A fitted model's guesses for materials that may not exist (not simulated directly):

ML-r²SCAN predicts that La3Ag2Ga (P4/mmm) has a plasma frequency ω$_{p}$ of 3.55 eV.
ML-r²SCAN gives orthorhombic CaPuGa$_{4}$B$_{4}$Au$_{2}$ (Pmm2, orthorhombic) a plasma frequency ω$_{p}$ of 2.36 eV.
ML-HSE06+SOC predicts that the Ge/Zn$_{x}$Cd$_{1-x}$S (x = 0.5) heterojunction grown on InP(001) (remark: this method failed a lab check) has a band offset VBM(Ge) − VBM(Zn$_{0.5}$Cd$_{0.5}$S) of 1.86 eV.
ML-r2SCAN+rVV10 predicts that the (010) surface plane of orthorhombic As$_{3}$ZrTe$_{2}$ (Immm, orthorhombic) has a work function Φ of 4.60 eV.
ML-r2SCAN+rVV10 gives the (100) surface of TiMoRu2 (Fm-3m) a work function Φ of 4.02 eV.
ML-r2SCAN+U gives CoBiTeO6 (P312) (at 300 K) an isotopically pure lattice thermal conductivity of 7.7 W m⁻¹ K⁻¹.
ML-HSE06+SOC gives the Hg$_{x}$Cd$_{1-x}$S (x = 0.125)/Al$_{x}$Ga$_{1-x}$As (x = 0.1875) heterojunction grown on AlAs$_{0.5625}$Sb$_{0.4375}$(110) (remark: this method failed a lab check) a band offset VBM(Hg$_{0.125}$Cd$_{0.875}$S) − VBM(Al$_{0.1875}$Ga$_{0.8125}$As) of -1.30 eV.
ML-r²SCAN gives amorphous SiO2/HfO2 with an oxide layer of 50% Ce and 50% Ta (remark: a learned potential made the glass; this method failed a lab check; the HfO2 is largely crystalline) a V$_{th}$ shift of -0.438 V.